Surrogate-model predictions for known or invented materials:

lithium hafnium palladium fluoride Li6Hf4PdF24 (P6_3, no. 173) by ML-DFT-HSE06 => electronic permittivity 2.26
sodium manganese aluminum fluoride Na5Mn2AlF12 (P-1, no. 2) by ML-DFT-r2SCAN => electronic permittivity 2.05
rubidium mercury chloride Rb2Hg3Cl8 (C2/m, no. 12) by ML-DFT-r2SCAN => electronic permittivity by r2SCAN 2.84
Ba2Ag2TeSeF2 (P4mm, no. 99) by ML-DFT-HSE06 => electronic permittivity 5.19
calcium manganese oxide Ca4MnO5 (P-1, no. 2) by ML-DFT-r2SCAN => electronic permittivity 3.79
ZnAlP2N5 (Cm) by ML-DFT-r2SCAN => electronic permittivity by r2SCAN 4.48
zinc gallium selenide ZnGa2Se4 (P-42m, no. 111) by ML-DFT-HSE06 => electronic permittivity 6.52
potassium cadmium neptunium oxide K4CdNp3O12 (Im-3m, no. 229) by ML-DFT-r2SCAN => electronic permittivity by r2SCAN 4.53
KCaBiWO6 (R3, no. 146) by ML-DFT-r2SCAN => electronic permittivity by r2SCAN 4.34
SiO(SO3) (P2_1/c, no. 14) by ML-r2SCANh => electronic permittivity 2.41
cesium bismuth mercury telluride CsBiHgTe3 (Cmcm, no. 63) by ML-DFT-r2SCAN => electronic permittivity by r2SCAN 11.9
RbInO2 (R-3m) by ML-r2SCANh => electronic permittivity 3.54
ordered Zr0.25Ti0.75SiO4 (P6_3/m, no. 176) by ML-DFT-r2SCAN => electronic permittivity by r2SCAN 3.92
BaCuSi2P3 (Pca2_1, no. 29) by ML-DFT-r2SCAN => electronic permittivity by r2SCAN 9.9
Y2Cd2TeSe4 (Fd-3m, no. 227) by ML-DFT-HSE06 => electronic permittivity 6.92
ZnGaAlSiAs4 (I-4, no. 82) by ML-r2SCANh => electronic permittivity 9.7
magnesium tungsten nitride Mg3WN4 (C2/m, no. 12) by ML-DFT-r2SCAN => electronic permittivity 5.01
AcP3N6 (Ibam, no. 72) by ML-DFT-r2SCAN => electronic permittivity 4.64
thallium silver tantalum sulfide Tl3Ag3Ta2S8 (C2, no. 5) by ML-r2SCAN and r2SCAN+rVV10 => electronic permittivity 5.87
Ba4Ti2CrInS10 (Cmc2_1, no. 36) by ML-DFT-r2SCAN => electronic permittivity by r2SCAN 6.73
barium strontium zinc selenide BaSr2ZnSe4 (Cmcm, no. 63) by ML-DFT-HSE06 => electronic permittivity 5.05
ZrP2Se2O11 (Cm) by ML-DFT-HSE06 => electronic permittivity 3.07
ordered Zr1.75Ti0.25WO12P2 (P1, no. 1) by ML-DFT-r2SCAN => electronic permittivity by r2SCAN 3.09
calcium magnesium titanium oxide CaMg2Ti2O7 (Imm2, no. 44) by ML-DFT-HSE06 => electronic permittivity 4.21
NaAgFe2S4 (P-1) by ML-DFT-r2SCAN => electronic permittivity by r2SCAN 7.55
NaIrO2 (R-3m) by ML-DFT-HSE06 => electronic permittivity 5.08
NaBO2 (R-3c, no. 167) by ML-DFT-HSE06 => electronic permittivity 2.27
In2BAs3O12 (P6_3/m, no. 176) by ML-DFT-HSE06 => electronic permittivity 2.84
Zn2GaSbO6 (C2/c, no. 15) by ML-DFT-r2SCAN => electronic permittivity 4.00
Ag2SiTe3 (Cc, no. 9) by ML-DFT-HSE06 => electronic permittivity 9.3
ordered Cs1.5Rb5.5Th2Ag3P6 (C2, no. 5) by ML-r2SCAN and r2SCAN+rVV10 => electronic permittivity 6.64
Sr4LuAs3O13 (Cmcm) by ML-DFT-r2SCAN => electronic permittivity 3.17